# A fitted model's guesses for known or invented materials

At the ML-GGA-PBEsol level, Ca7Bi3O2 in #65 shows a phonon-limited resistivity at 300 K of 65 μΩ cm. According to ML-r²SCAN, TiAu3 in Pmm2 has a phonon-limited resistivity at 300 K of 29.6 μΩ cm. At the ML-r²SCAN level, NbRhP in Pnma shows a phonon-limited resistivity at 300 K of 113 μΩ cm. According to ML-GGA-PBEsol, TiNbB3 in Cmcm has a phonon-limited resistivity at 300 K of 8.4 μΩ cm.